CaCuTeO₆ (No. 163)
functional: ML-r²SCAN
electron Fröhlich coupling constant: 3.61

Na₄BeInSi₄O₁₂Cl (No. 82)
functional: ML-r²SCAN
electron Fröhlich coupling constant: 2.94

Ca₂B₂O₅ (No. 2)
functional: ML-r²SCAN
electron Fröhlich coupling constant: 2.57

SrTe2O6 (P312)
functional: ML-r²SCAN
electron Fröhlich coupling constant: 3.8

NaCaVO₄ (No. 63)
functional: ML-r²SCAN
electron Fröhlich coupling constant: 7.0

CsHZrOF₄ (No. 4)
functional: ML-r²SCAN
electron Fröhlich coupling constant: 15.5

Na₂O₂ (No. 71)
functional: ML-r2SCAN+rVV10 and r2SCAN
electron Fröhlich coupling constant: 3.16

Ga4AlAs5 (R3m)
functional: ML-r2SCAN+rVV10 and r2SCAN
electron Fröhlich coupling constant: 0.067

FrAsBrF3 (C2/m)
functional: ML-r²SCAN
electron Fröhlich coupling constant: 7.4

LiAl(CN₂)₂ (No. 60)
functional: ML-r²SCAN
electron Fröhlich coupling constant: 2.64

ZrF4 (C2/c)
functional: ML-r²SCAN
electron Fröhlich coupling constant: 5.5

Ca₂ZnSb₂ (No. 36)
functional: ML-r2SCAN+rVV10 and r2SCAN
electron Fröhlich coupling constant: 0.59

HoOCl (P4/nmm)
functional: ML-r²SCAN
electron Fröhlich coupling constant: 2.77

BiAsO₃ (No. 12)
functional: ML-r²SCAN
electron Fröhlich coupling constant: 2.03

GeOS (No. 129)
functional: ML-r²SCAN
electron Fröhlich coupling constant: 0.88

BaCa2CrN4 (Pmn21)
functional: ML-r²SCAN
electron Fröhlich coupling constant: 3.12

CaLaPS (No. 160)
functional: ML-r2SCAN+rVV10 and r2SCAN
electron Fröhlich coupling constant: 0.97

MgMnF₆ (No. 148)
functional: ML-r2SCAN+U
electron Fröhlich coupling constant: 7.0

La₆SO₁₂ (No. 148)
functional: ML-r²SCAN
electron Fröhlich coupling constant: 3.9

Dy₂OS₂ (No. 14)
functional: ML-r²SCAN
electron Fröhlich coupling constant: 3.07

PrSmB₂S₃O₃ (No. 65)
functional: ML-r²SCAN
electron Fröhlich coupling constant: 2.47

RbAsF6 (R-3)
functional: ML-r²SCAN
electron Fröhlich coupling constant: 6.1

Pb₄Ru₃TiO₁₂ (No. 8)
functional: ML-r²SCAN
electron Fröhlich coupling constant: 2.06

Cs₂PtBr₆ (No. 225)
functional: ML-r2SCAN+rVV10 and r2SCAN
electron Fröhlich coupling constant: 1.84

LiBi3F10 (P63)
functional: ML-r²SCAN
electron Fröhlich coupling constant: 6.7

LaO(NO₃) (No. 189)
functional: ML-r²SCAN
electron Fröhlich coupling constant: 8.4

Zn₃BeS₄ (No. 215)
functional: ML-r²SCAN
electron Fröhlich coupling constant: 0.57

CsRbRa₂H₆ (No. 43)
functional: ML-r²SCAN
electron Fröhlich coupling constant: 2.01

GaCu₄BSe₄S (No. 2)
functional: ML-r²SCAN
electron Fröhlich coupling constant: 0.202

TlLaSe2 (R-3m)
functional: ML-r2SCAN+rVV10 and r2SCAN
electron Fröhlich coupling constant: 2.77

LiGa(CN₂)₂ (No. 60)
functional: ML-r²SCAN
electron Fröhlich coupling constant: 2.76

Ba₄SbPO (No. 107)
functional: ML-r2SCAN+rVV10 and r2SCAN
electron Fröhlich coupling constant: 1.34